Estimated by a model fitted to DFT

compound	space group	system	theory	result
monoclinic hafnium oxide	P2<sub>1</sub>/c	pair made of Y on the Hf site and the Li interstitial	ML-estimated HSE	binding energy (positive if they attract) (Y_Hf(0) + Li_i(+1) → Y_Hf–Li_i(+1)) 0.13 eV
4H-silicon carbide	-	diffusion of the Zn<sub>Si</sub>-v<sub>Si</sub> complex, 2+ charge state	estimated r²SCAN	migration barrier 4.07 eV